Throughout this document, values are a machine-learned model's estimates of what the named functional would produce, not calculations or measurements. Some random noise has been added.

For a system consisting of polar orthorhombic hafnia-type ZrO2(100) coated with Ni(111), with 6.5 atoms of B per square nanometre at the boundary (remark: this method failed a lab check: a work of adhesion's change between two substrates), the surrogate r2SCAN+rVV10 work of separation after relaxation is 1.7 J/m2.
The predicted pair binding strength (energy by which the neutral pair lies below its separate neutral constituents) for a pair of adjacent defects in SiGe comprising a single Ta atom replacing Ge and one Fe atom in an interstitial position, using surrogate HSE06, is 1.3 eV.
This section concerns an interface between Pd and Si(001) containing substitutional Sn on the Si site (remark: an idealized interface), whose segregation energy (energy change on moving the dopant from inside the semiconductor to its most stable interface site) in surrogate r2SCAN is -1.22 eV.
Based on surrogate HSE06, the neutral-state binding energy for a single Al atom replacing Si as a nearest neighbour of an extra Nb atom between lattice sites in SiGe, ordered as zinc blende (the real alloy is random) is estimated at 1.4 eV.
With surrogate r2SCAN, the relaxed adhesion energy (work per area to split the interface, minimized over which surface keeps the impurity) for Pt(111) in contact with WO3(010) (monoclinic tungsten trioxide structure) across an interface containing 5.4e14 Ti atoms per square centimetre (remark: not checked against measurements) is 1.51 J/m2.
For the C_i defect located at the Si(001)/amorphous La2O3 boundary (remark: an idealized interface; a learned potential made the glass), the surrogate r2SCAN minimum segregation energy (interface minus semiconductor interior, at the most favourable site) is -0.9 eV.
Within the surrogate HSE06 approximation, the association energy (energy released on pairing, with all species neutral) for a single O atom replacing P paired with interstitial B at nearest-neighbour distance in zinc-blende GaP takes the value 2.93 eV.
The best-site segregation energy (interface minus semiconductor interior) that surrogate r2SCAN assigns to a single vanadium interstitial where amorphous Zr0.9Al0.1O1.95 meets Si(001) (remark: an idealized interface; a learned potential made the glass) is about -0.1 eV.
Within surrogate HSE06, the binding energy (neutral pair relative to its separate neutral parts, positive if bound) for a defect pair in SiGe (F-43m) with the Li_Ge substitutional defect next to Au substituting for Ge comes to about 0.5 eV.
According to surrogate HSE06, the binding energy for a defect pair in silicon with interstitial Cr next to an interstitial Cr atom (remark: all defects neutral) equals 0.96 eV.
If you need the segregation energy (negative when the best interface site is more stable than a site inside the semiconductor) for the LaPd3/Si(001) heterointerface hosting P occupying one Si site (remark: an idealized interface), surrogate r2SCAN gives -0.9 eV.
For the binding energy (energy released when two neutral defects form a neutral pair) of the O interstitial as a nearest neighbour of one Mo atom in an interstitial position in Si (Fd-3m), surrogate HSE06 yields 0.5 eV.
Within the surrogate r2SCAN approximation, the segregation energy (final minus initial energy as the dopant leaves the semiconductor interior for the best interface site) for an interface between Pt2Si (ThH2 type) and SiGe(110) containing a single Te atom replacing Si (remark: an idealized interface) takes the value -1.48 eV.
This section concerns a single vanadium interstitial adjacent to a single Zn atom replacing Ga in Ga2O3 (C2/m), whose neutral binding energy (referenced to the two isolated neutral defects, positive if pairing is favoured) in surrogate HSE06 is 4.9 eV.
The surrogate HSE06 prediction for the neutral complex binding energy of As at a site normally held by Si immediately neighbouring Pt on the Si sublattice in silicon is about 1.63 eV.
Q: What is the surrogate r2SCAN relaxed interfacial work of separation for the Ag(001)/tetragonal zirconia-type ZrO2(001) interface with 9.3 Cl atoms per square nanometre (remark: not checked against measurements)? A: about 0.0 J/m².
Q: What is the surrogate r2SCAN segregation energy (dopant energy at the best interface site minus that inside the semiconductor) for Hf at an interstitial site at the plane of contact between amorphous HfO2 and Ge(001) (remark: an idealized interface; a learned potential made the glass)? A: -7.0 eV.
